Crystal; Theory; Remark; W_sep [J/m2]
Pd4S(001) on a Bi2S3(100) substrate; ML-r2SCAN+rVV10; this method failed a lab check; 1.76
Ge2ON2(010) on a ZnIn2Se4(100) substrate; ML-r2SCAN+rVV10; this method failed a lab check; 0.86
ScF3(110) on a Bi2Sn2O7(110) substrate; ML-r2SCAN+rVV10; this method failed a lab check; 1.00
P-3m1 SnSe2(0001) on Pnma SnS(100); ML-r2SCAN+rVV10; this method failed a lab check; 0.33
Nb2GaC(10-10) on a Sb2S3(100) substrate; ML-r2SCAN+rVV10; this method failed a lab check; 1.06
α-W(111) on a Sm(0001) substrate; ML-r2SCAN+rVV10; this method failed a lab check; 3.70
Zn3P2(001) on a rhombohedral Ga2O3(10-11) substrate; ML-r2SCAN+rVV10; this method failed a lab check; 1.14
HfH2(101) on an Al(110) substrate; ML-r2SCAN+rVV10; this method failed a lab check; 2.02
AlB2-type YSi2(10-11) on a GaTe(20-1) substrate; ML-r2SCAN+rVV10; this method failed a lab check; 0.34
GaAs(110) on a CaPtO3(110) substrate; ML-r2SCAN+rVV10; this method failed a lab check; 2.03
Ag2BaS2(0001) on a NaCl(100) substrate; ML-r2SCAN+rVV10; this method failed a lab check; 0.46
α-W(110) on an Y2Ge2O7(001) substrate; ML-r2SCAN+rVV10; this method failed a lab check; 1.89
Fm-3m TiN(100) on P63/mmc Ti3Al(10-10); ML-r2SCAN+rVV10; this method failed a lab check; 3.00
tetragonal HfO2(001) on a hexagonal GaN(11-20) substrate; ML-r2SCAN+rVV10; this method failed a lab check; 2.32
TiC(100) on a Fe3O4(100) substrate; ML-r2SCAN+rVV10; this method failed a lab check; 2.16
MoP(0001) on a TlErS2(0001) substrate; ML-r2SCAN+rVV10; this method failed a lab check; 1.04
TmOI(001) on a SrMg2Sb2(0001) substrate, lattice match 2; ML-r2SCAN+rVV10; this method failed a lab check; 0.24
BaF2(111) on an AlN(10-10) substrate; ML-r2SCAN+rVV10; this method failed a lab check; 1.41
Au(100) on a ZrMo2(110) substrate; ML-r2SCAN+rVV10; this method failed a lab check; 4.05
I-42m Cu2ZnGeS4(001) on R-3m AgScO2(01-12); ML-r2SCAN+rVV10; this method failed a lab check; 0.76
4H SiC(0001)A on a LaYO3(110) substrate; ML-r2SCAN+rVV10; this method failed a lab check; 2.78
Fm-3m Al(111) on R3m ZrCl2(0001), fit 2; ML-r2SCAN+rVV10; this method failed a lab check; 0.28
P63/mmc MoS2(0001) on P-3m1 Ge2Sb2Te5(0001); ML-r2SCAN+rVV10; this method failed a lab check; 0.29
Pt(100) on a CaMg2As2(0001) substrate; ML-r2SCAN+rVV10; this method failed a lab check; 2.52
P63/mmc GaS(0001) on R-3m SrZrN2(10-14); ML-r2SCAN+rVV10; this method failed a lab check; 0.43
Pm-3m YZn(110) on Pm-3m CuAu3(110); ML-r2SCAN+rVV10; this method failed a lab check; 3.31
Ta2B(101) on a SrMg2As2(10-11) substrate; ML-r2SCAN+rVV10; this method failed a lab check; 1.80
MgAg(100) on a BaSnO3(100) substrate; ML-r2SCAN+rVV10; this method failed a lab check; 2.50
P-3m1 CaCd2As2(0001) on R-3m Bi2Te2S(0001); ML-r2SCAN+rVV10; this method failed a lab check; 0.42
BaO(100) on a CaPdF6(11-20) substrate, lattice match 2; ML-r2SCAN+rVV10; this method failed a lab check; 1.16
GeS(100) on a NaYS2(10-14) substrate; ML-r2SCAN+rVV10; this method failed a lab check; 0.47
SrZn2P2(0001) on a TlAgTe(101) substrate; ML-r2SCAN+rVV10; this method failed a lab check; 0.65